{"formula": "Ra5 Sc6 Se14", "sg": "Cmc2_1, No. 36", "xc": "ML-r²SCAN", "electron effective mass [m_e]": 1.0}
{"formula": "CaAu2GeSe4", "sg": "I222", "case": "Ni on Ge's site", "xc": "ML-HSE06", "remark": "further charges may be stable", "(0/-1) charge transition level above the VBM [eV]": 0.0}
{"formula": "amorphous Hf53La38Ta9 oxide", "xc": "ML-r2SCAN+rVV10", "remark": "a learned potential made the glass", "modulus of elasticity [GPa]": 110}
{"formula": "As50Si26Te11Se13 glass", "xc": "ML-r2SCAN with HSE06's shift", "remark": "a learned potential made the glass; this method failed a lab check", "predicted optical band gap (Tauc) [eV]": 1.1}
{"formula": "Ag6 Ge3 Ru1 Sm1", "sg": "Pmmn, No. 59", "xc": "ML-r2SCAN, quasi-harmonic to first order", "r²SCAN orientation-averaged coefficient of linear thermal expansion at 300 K [ppm/K]": 17}
{"formula": "junction between GaP0.0625As0.9375 and Al0.25Ga0.75As0.3125P0.6875 grown on GaAs(001)", "xc": "ML-HSE06 + spin-orbit coupling", "remark": "this method failed a lab check", "VBM of the first layer relative to the second layer [eV]": 0.3}
{"formula": "Ba3Fe2O6", "sg": "Cmce", "xc": "ML-r2SCAN+U", "hole effective mass mh* [m_e]": 5}
{"formula": "Co1 O12 Ta3 Ti2", "sg": "Cmm2, No. 35", "xc": "ML-r²SCAN", "electron effective mass [m_e]": 3}
{"formula": "NaVO3 (sodium trioxovanadate(V))", "sg": "Cmc2_1, No. 36", "xc": "ML-r2SCANh", "electronic dielectric constant": 3.1}
{"formula": "Nb0.56La0.22Al0.22O1.009N0.701 glass", "xc": "ML-r2SCAN with HSE06's shift", "remark": "a learned potential made the glass; this method failed a lab check", "predicted optical band gap (Tauc) [eV]": 3.3}
{"formula": "Mg1 Sc3 Zn2", "sg": "P4/mmm, No. 123", "xc": "ML-r²SCAN", "Drude plasma frequency [eV]": 3.5}
{"formula": "Ge2 Na2 O7 Zr1", "sg": "P-1, No. 2", "case": "temperature: 300 K", "xc": "ML-r²SCAN", "lattice thermal conductivity without isotope scattering [W/m·K]": 1.7}
{"formula": "glassy Ni38Fe48B14", "xc": "ML-r²SCAN", "remark": "a learned potential made the glass", "dens. [g/cm^3]": 7.9}
{"formula": "Cd2 Ga3 P3 Se2", "sg": "Imm2, No. 44", "xc": "ML-r2SCAN+rVV10", "hole effective mass mh* [m_e]": 0.5}
{"formula": "elemental bismuth-II", "case": "single niobium impurity atom", "xc": "ML-r2SCAN+rVV10", "solution enthalpy referenced to the pure solute element [eV]": 2.0}
{"formula": "NiPt(CO)6", "sg": "Fm-3m", "xc": "ML-r²SCAN", "shear modulus of elasticity [GPa]": 9}
{"formula": "C5 Hf2 Ti4", "sg": "P4_2/mmc, No. 131", "xc": "ML-PBEsol", "formation enthalpy [eV atom⁻¹]": -0.9}
{"formula": "t-ZrO2(001)/BeO(10-10) interface", "xc": "ML-r2SCAN+rVV10", "remark": "this method failed a lab check", "work of separation per unit area [J m⁻²]": 1.3}
{"formula": "KHoS2(10-14) deposited on Ca2Sn(001)", "xc": "ML-r2SCAN+rVV10 with HSE06 band edges", "remark": "4f levels left out", "VBM of the film relative to the substrate [eV]": -3.2}
{"formula": "Nb2VBiO9", "sg": "P21/m", "xc": "ML-HSE06", "predicted Eg [eV]": 3.4}
{"formula": "Ti2FeIr4Rh3W6", "sg": "Pmm2", "case": "Ir migration by the interstitial mechanism, path: the easiest", "xc": "ML-r2SCAN on a learned potential's paths", "migration barrier [eV]": 0.9}
{"formula": "amorphous Si59B28Ni13 oxynitride with 19% N", "xc": "ML-r2SCAN+rVV10", "remark": "a learned potential made the glass", "modulus of elasticity [GPa]": 74}
{"formula": "62.3SiO2–28.4GeO2–9.3Bi2O3 glass (mol%)", "xc": "ML-r2SCAN+rVV10", "remark": "a learned potential made the glass", "energy of formation from the elements [eV atom⁻¹]": -2.4}
{"formula": "Ag1 Cs1 Pu1 Te3", "sg": "Cmcm, No. 63", "xc": "ML-r2SCAN+rVV10", "hole effective mass mh* [m_e]": 1.2}